Q: What does ML-HSE06 with spin–orbit coupling give for an In0.75Al0.25P/In0.6875Al0.1875Ga0.125As heterostructure grown on InP(001) (remark: this method failed a lab check)?
A: The CBO (second layer − the first layer) is -0.5 eV.